Estimated by a model fitted to DFT

According to estimated r²SCAN+rVV10, AlGaN2(010) [wurtzite (10-10)] on a LaP(100) substrate has a work per unit area to separate the interface into two free surfaces of 1.16 J m⁻². At the estimated r²SCAN+rVV10 level, TiSi2(010) [Fddd] on a W5Si3(110) substrate shows a work per unit area to separate the interface into two free surfaces of 3.75 J m⁻². At the estimated r²SCAN+rVV10 level, MoB(001) on a cubic GeTe(110) substrate (remark: this method failed a lab check: work of separation) shows a work per unit area to separate the interface into two free surfaces of 1.63 J m⁻². At the estimated r²SCAN+rVV10 level, YPt3(100) on a Nb4N5(100) substrate shows a work per unit area to separate the interface into two free surfaces of 2.86 J m⁻². At the estimated r²SCAN+rVV10 level, VTc(111) on a Bi2Se3(0001) substrate (remark: this method failed a lab check: work of separation) shows a work per unit area to separate the interface into two free surfaces of 2.2 J m⁻². At the estimated r²SCAN+rVV10 level, Cmcm InI(010) on Pm-3m Ca3SnO(110) shows a work per unit area to separate the interface into two free surfaces of 0.81 J m⁻². According to estimated r²SCAN+rVV10, SiTe2(0001) on an Y4C5(110) substrate has a work per unit area to separate the interface into two free surfaces of 1.57 J m⁻². At the estimated r²SCAN+rVV10 level, Na2Te(111) on an AgAlTe2(110) substrate shows a work per unit area to separate the interface into two free surfaces of 0.27 J m⁻². At the estimated r²SCAN+rVV10 level, Pm-3m YbIn(100) on F-43m GaP(100) (remark: this method failed a lab check: work of separation) shows a work per unit area to separate the interface into two free surfaces of 2.68 J m⁻². At the estimated r²SCAN+rVV10 level, Nb21S8(100) on a NbP(001) substrate shows a work per unit area to separate the interface into two free surfaces of 4.2 J m⁻². At the estimated r²SCAN+rVV10 level, YNi2(110) on a Tl2PtCl6(110) substrate (remark: this method failed a lab check: work of separation) shows a work per unit area to separate the interface into two free surfaces of 2.3 J m⁻². According to estimated r²SCAN+rVV10, ThNiSn(110) on a TiPtGe(110) substrate has a work per unit area to separate the interface into two free surfaces of 2.66 J m⁻². According to estimated r²SCAN+rVV10, Fe(110) on rock salt-structured SrO(001) (remark: this method failed a lab check: a work of adhesion's change between two substrates) has a reversible work per unit area to separate the interface into two free surfaces of 1.15 J m⁻². At the estimated r²SCAN+rVV10 level, fcc Co(100) on a TiO(20-1) substrate shows a work per unit area to separate the interface into two free surfaces of 3.43 J m⁻². At the estimated r²SCAN+rVV10 level, Hf2Te(001) on a RbSmO2(10-14) substrate (remark: this method failed a lab check: work of separation) shows a work per unit area to separate the interface into two free surfaces of 1.13 J m⁻². According to estimated r²SCAN+rVV10, C2/m CoGe(100) on Pbcm TlF(100) (remark: this method failed a lab check: work of separation) has a work per unit area to separate the interface into two free surfaces of 0.58 J m⁻². At the estimated r²SCAN+rVV10 level, Im-3m Fe(100) on F-43m ScNiSb(110) (remark: this method failed a lab check: work of separation) shows a work per unit area to separate the interface into two free surfaces of 2.76 J m⁻². According to estimated r²SCAN+rVV10, LuMg(110) on a CaCrO4(110) substrate (remark: this method failed a lab check: work of separation) has a work per unit area to separate the interface into two free surfaces of 2.78 J m⁻². At the estimated r²SCAN+rVV10 level, P6/mmm SrAg5(10-10) on Fm-3m HfN(100) shows a work per unit area to separate the interface into two free surfaces of 1.66 J m⁻². According to estimated r²SCAN+rVV10, Na(110) on an Ir2P(111) substrate has a work per unit area to separate the interface into two free surfaces of 1.83 J m⁻². According to estimated r²SCAN+rVV10, YAg(100) on a Ta2C(01-11) substrate has a work per unit area to separate the interface into two free surfaces of 2.89 J m⁻². According to estimated r²SCAN+rVV10, Ti(10-10) on a KHgF3(100) substrate (remark: this method failed a lab check: work of separation) has a work per unit area to separate the interface into two free surfaces of 5.13 J m⁻². According to estimated r²SCAN+rVV10, Ti2AlC(0001) on a LaCd(100) substrate has a work per unit area to separate the interface into two free surfaces of 2.78 J m⁻². According to estimated r²SCAN+rVV10, MoP2(010) on a CaMgC2O6(10-14) substrate (remark: this method failed a lab check: work of separation) has a work per unit area to separate the interface into two free surfaces of 0.32 J m⁻².